ML estimates for known or invented materials

ML-r2SCAN predicts that W2In2LuN7 (P6_3/mmc) has a reflectance below the gap of 0.192.

ML-HSE06 gives In4S3 (P4_2/m) a reflectance below the gap of 0.250.

ML-r2SCAN and r2SCAN+rVV10 gives SnGeS2 (R3m) a reflectance below the gap of 0.276.

ML-HSE06 predicts that Cs2Ca3S4O16 (P2_1/c) has a reflectance below the gap of 0.0465.

ML-HSE06 predicts that Zr2MgAg2F14 (C2/m) has a reflectance below the gap of 0.0537.

ML-HSE06 gives cesium strontium fluoride (Pm-3m) a reflectance below the gap of 0.0337.

ML-HSE06 gives MnS2O4As2F12 (Fdd2) a reflectance below the gap of 0.0323.

ML-HSE06 predicts that N-phase sodium niobium oxide has a reflectance below the gap of 0.126.

ML-r2SCAN+rVV10 and HSE06 predicts that Ge8P4H18PtC10O2 (Fmm2) has a reflectance below the gap of 0.119.

ML-r2SCAN and r2SCAN+rVV10 gives YRbTe2 (P6_3/mmc) a reflectance below the gap of 0.166.

ML-r2SCAN gives CaPtB2O6 (R-3) a reflectance below the gap of 0.116.

ML-HSE06 gives MnLi2F5 (C2/c) a reflectance below the gap of 0.0377.